* (21-30) TiNbSi surface in #164: ML-r2SCAN workfunction 4.1 eV
* amorphous Ge18Te69Se13: ML-r2SCAN+D3 (remark: a learned potential made the glass) predicted bandgap without tail states 1.0 eV
* Mg₁₅P₇N₇O₂₂ in #8, Vac_{N}⁰ center, in the nitrogen-rich limit: ML-r2SCAN formation enthalpy 3.8 eV
* Ca₂TiSe₄ in #227: ML-r2SCAN and HSE06 ε_∞ 5.7
* (011) C₁₁H₁₅N₅O₃ surface in #2: ML-r2SCAN ionisation energy 5.6 eV
* SrGaSn₅ in #1: ML-r2SCAN modulus of rigidity (G) 17 GPa
* (211) Ti₃CrC surface in #221: ML-r2SCAN workfunction 3.5 eV
* CaPu₂In₃Te₅AsS₆ in #2: ML-r2SCAN+rVV10 K_0 31 GPa
* Sr3AlO in Pm-3m: ML-PBEsol E_form -1.2 eV atom⁻¹
* a-Sn₀.₆₁Mg₀.₃₉Ox: ML-r2SCAN+rVV10 (remark: a learned potential made the glass) Young's modulus 130 GPa
* RbAl₇O₁₆ in #1: ML-r2SCAN modulus of rigidity (G) 50 GPa
* Hg₂TeO in #115: ML-G0W0 with spin-orbit coupling predicted band gap 0.0 eV
* La₂MnO₂Se₂ in #115: ML-r2SCAN+D4 predicted band gap 2.3 eV
* NaNiH₄ in #14: ML-r2SCAN+U (remark: without LO-TO splitting) highest-frequency Γ mode without LO–TO splitting 2257 cm-1
* (10-1) KThPa₂O₃N₃ surface in #12, from the bulk band edges: ML-r2SCAN+rVV10 ionisation energy 3.8 eV
* AuBiSb₂ in #166: ML-r2SCAN+rVV10 (remark: without LO-TO splitting) highest-frequency Γ mode without LO–TO splitting 141 cm-1
* Ag2GeTe2S in Cmc21, (100) surface, from the bulk band edges: ML-r2SCAN+rVV10 ionisation energy 5.0 eV
* Ba3Sr9Ge4O24 in Pbcn: ML-r2SCAN modulus of rigidity (G) 43 GPa
* BaCo2B2 in Pmmn: ML-r2SCAN, quasi-harmonic to first order r²SCAN orientation-averaged coefficient of linear thermal expansion at 300 K 9 ppm/°C
* Ni₂ZnSi₂ in #127: ML-r2SCAN K_0 168 GPa
* Sr₂MnO₄ in #11, at 300 kelvin: ML-r2SCAN+U isotopically pure lattice thermal conductivity 3.0 W m⁻¹ K⁻¹
* a-Al₀.₆₄Si₀.₂₅Ti₀.₁₁Ox: ML-r2SCAN+rVV10 (remark: a learned potential made the glass) Young's modulus 122 GPa
* Cs5Rb3F8 in R-3m: ML-r2SCAN predicted band gap 6.0 eV
* (010) C₈H₆IN₃ surface in #33, from the bulk band edges: ML-HSE06 ionisation energy 6.1 eV